Surrogate-model predictions

Crystal  Space group  System  Method  Remark  Result
zinc-blende ZnSe  #216  Ti_Zn–Li_i center  ML-estimated HSE06  shallow levels aren't counted  (2+/+) charge transition level above the VBM 1.11 eV
diamond (C)  -  Au_C–La_C center  ML-predicted HSE06  shallow levels aren't counted  (+/0) charge transition level above the VBM 1.75 eV
monoclinic HfO2  P21/c  interstitial Cu next to interstitial Cu  estimated HSE06  shallow levels aren't counted  (4+/3+) charge transition level above the VBM 1.85 eV
HfZrO4  Pc  Ti on Hf's site next to interstitial Co, an ordered alloy  ML-HSE06  shallow levels aren't counted  (−/2−) charge transition level above the VBM 4.97 eV
alpha-Al2O3  R-3c  Nb on Al's site next to interstitial O  ML-estimated HSE06  shallow levels aren't counted  (3+/2+) charge transition level above the VBM 0.2 eV
diamond cubic Si  -  Se_Si–Cu_i center  surrogate HSE06  shallow levels aren't counted  (+/0) charge transition level above the VBM 0.89 eV
rutile (TiO2)  -  Cl_O–Ga_Ti center  estimated HSE06  shallow levels aren't counted  (4+/2+) charge transition level above the VBM 0.44 eV
bixbyite In2O3  #206  v_In–Co_i center  estimated HSE06  shallow levels aren't counted  (0/−) charge transition level above the VBM 1.74 eV
beta-Si3N4  -  Se_N–H_i center  ML-estimated HSE06  shallow levels aren't counted  (0/2−) charge transition level above the VBM 5.36 eV
zircon-type HfSiO4  -  F_O–In_Si center  estimated HSE06  shallow levels aren't counted  (0/2−) charge transition level above the VBM 5.7 eV
rock-salt MgO  -  As_Mg–Zn_Mg center  ML-predicted HSE06  shallow levels aren't counted  (3+/2+) charge transition level above the VBM 2.13 eV
ceria (CeO2)  Fm-3m  Ga on Ce's site next to interstitial C  ML-predicted HSE06  shallow levels aren't counted  (2−/3−) charge transition level above the VBM 3.31 eV
α-quartz GeO2  #152  Al_Ge–Se_O center  surrogate HSE06  shallow levels aren't counted  (0/−) charge transition level above the VBM 2.92 eV
cubic CaF2  -  P_F–v_F center  ML-HSE06  shallow levels aren't counted  (5+/3+) charge transition level above the VBM 2.6 eV
4H-SiC  -  Be_Si–Ta_Si center  surrogate HSE06  shallow levels aren't counted  (0/−) charge transition level above the VBM 0.59 eV
monoclinic Ga2O3  -  Ti_Ga–H_i center  ML-HSE06  shallow levels aren't counted  (2+/+) charge transition level above the VBM 3.12 eV
zinc-blende InP  -  Cu_i–H_i center  surrogate HSE06  shallow levels aren't counted  (2+/0) charge transition level above the VBM 0.8 eV
cubic AlAs  -  La_Al–W_Al center  surrogate HSE06  shallow levels aren't counted  (3+/2+) charge transition level above the VBM 0.28 eV
wurtzite ZnO  -  Cl_O–Ni_i center  ML-estimated HSE06  shallow levels aren't counted  (2+/+) charge transition level above the VBM 1.7 eV
ZrSiO4  #141  Al_Zr–W_Zr center  estimated HSE06  shallow levels aren't counted  (+/0) charge transition level above the VBM 3.36 eV
alpha-quartz SiO2  -  As_Si–Be_Si center  estimated HSE06  shallow levels aren't counted  (0/−) charge transition level above the VBM 2 eV
cubic Sc2O3  #206  Ge_Sc–Ta_Sc center  surrogate HSE06  shallow levels aren't counted  (−/3−) charge transition level above the VBM 5.4 eV
BN  F-43m  Li on B's site next to Si on N's site  estimated HSE06  shallow levels aren't counted  (4+/3+) charge transition level above the VBM 0.05 eV
monoclinic ZrO2  P21/c  C on Zr's site next to C on Zr's site  ML-predicted HSE06  shallow levels aren't counted  (+/0) charge transition level above the VBM 1.09 eV